Estimated by a model fitted to DFT

- GeO2 (P3121), mobile interstitial Co in the +1 charge state, α-quartz: ML-predicted r2SCAN migration barrier 0.29 eV
- CdTe (F-43m), N_Te-V_Te pair carrying total charge -1, zinc-blende: ML-predicted r2SCAN diffusion barrier 1.83 eV
- zinc-blende GaP, one S atom in place of a host P atom next to an interstitial Cl atom: estimated HSE06 (remark: shallow levels aren't counted) +2/0 thermodynamic level (from VBM) 0.66 eV
- monoclinic HfO2 (P21/c), vacancy of O next to interstitial Na: surrogate HSE06 binding energy for v_O(-1) + Na_i(0) → v_O–Na_i(-1) 1.49 eV
- SiGe (F-43m), interstitial Fe atom in charge state +3, ordered zinc-blende: ML-r2SCAN diffusion barrier 0.88 eV
- 2H-MoS2 (P63/mmc), nearest-neighbor pair of a N_S substitution and an Al_Mo substitution: ML-predicted HSE06 neutral binding energy 0.43 eV
- In0.5Ga0.5As, with In and Ga in alternate (001) planes (the real alloy is mostly random), Ga vacancy paired with interstitial Fe: ML-HSE06 binding energy of the 0 complex 1.25 eV
- α-quartz SiO2, Ca atom occupying a Si site next to Lu at a Si site: ML-HSE06 (remark: shallow levels aren't counted) transition level above valence band (0/-1) 2.43 eV
- β-Ga2O3, Ni atom occupying a Ga site paired with a Ni interstitial: ML-estimated HSE06 binding energy (positive if they attract) (between neutral defects) 2.69 eV
- tetragonal rutile SnO2, complex of a V_Sn vacancy and interstitial C: ML-estimated HSE06 binding energy (positive if they attract) (Fermi level at the conduction band's bottom) 5.57 eV
- Hf0.5Zr0.5O2 in hafnia's polar orthorhombic form, with Hf and Zr in alternate (001) planes, Mg on the Zr sublattice and a single Zr vacancy side by side: ML-estimated HSE06 binding energy associated with Mg_Zr(-1) + v_Zr(0) → Mg_Zr–v_Zr(-1) 1.24 eV
- hafnon, HfSiO4, Cl_i interstitial next to interstitial Mn: estimated HSE06 (remark: shallow levels aren't counted) transition level for -1/-2 relative to the VBM 6.13 eV
- ZnSe (F-43m), Hf interstitial carrying total charge +2, zinc-blende: surrogate r2SCAN migration barrier 1.26 eV
- silicon, manganese interstitial paired with an O_i interstitial: estimated HSE06 pair binding energy at total charge +1 0.83 eV
- α-SnO, nearest-neighbor pair of Si on the O site and Cl in place of one O atom: ML-estimated HSE06 binding energy in the neutral charge state 0.33 eV
- diamond, one Fe atom in an interstitial position immediately neighbouring the B_C substitutional defect: ML-estimated HSE06 binding energy (positive if they attract) (B_C(-1) + Fe_i(0) → B_C–Fe_i(-1)) 0.36 eV